Surrogate-model predictions

| Formula | Method | Remark | Interfacial work of separation [J/m^2] |
|---|---|---|---|
| I41md NbAs(001) on I4/mmm Ba2ZnN2(101) | estimated r²SCAN+rVV10 | this method failed a lab check: work of separation | 2.1 |
| Im-3m Fe(100) on P63mc CdS(10-10) | estimated r²SCAN+rVV10 | this method failed a lab check: work of separation | 1.4 |
| MoSi2(101)–Co(0001) interface | estimated r²SCAN+rVV10 | this method has passed no lab check, and failed one on pairs that react | 4.2 |
| fcc Th(100) on a perovskite CaSnO3(010) substrate | estimated r²SCAN+rVV10 | this method failed a lab check: work of separation | 4.7 |
| P63/mmc Ti2AlN(0001) on C2/m Zn2V2O7(111) | estimated r²SCAN+rVV10 | this method failed a lab check: work of separation | 5.1 |
| SiO2(101) [P4_12_12] on a c-BN(111)B substrate | estimated r²SCAN+rVV10 | - | 2.8 |
| hexagonal Hf3Al3C5(0001) on a trigonal NiTe2(0001) substrate | estimated r²SCAN+rVV10 | - | 1.8 |
| α-MoGe2(100) on a rhombohedral KPrS2(10-14) substrate | estimated r²SCAN+rVV10 | this method failed a lab check: work of separation | 0.8 |
| trigonal TiTe2(0001) on a cubic YPt3(111) substrate | estimated r²SCAN+rVV10 | - | 1.4 |
| tetragonal ZrO2(100) on an orthorhombic Sr2SnS4(010) substrate | estimated r²SCAN+rVV10 | - | 0.9 |
| orthorhombic Cs2S3(010) on a cubic NaCl(100) substrate | estimated r²SCAN+rVV10 | - | 0.2 |
| fcc Au(110) on a hexagonal VB2(10-12) substrate | estimated r²SCAN+rVV10 | - | 3.2 |
| rhombohedral MoB2(10-14) on a body-centered tetragonal In(110) substrate | estimated r²SCAN+rVV10 | - | 1.9 |
| hexagonal perovskite Ba5Ta4O15(0001) on a layered LiNbO2(0001) substrate | estimated r²SCAN+rVV10 | - | 1.8 |
| P-6m2 TaN(10-11) on C2/m CoGe(110) | estimated r²SCAN+rVV10 | - | 4 |
| bcc Nb(111) on a CsCl-type ThTe(100) substrate | estimated r²SCAN+rVV10 | - | 3.6 |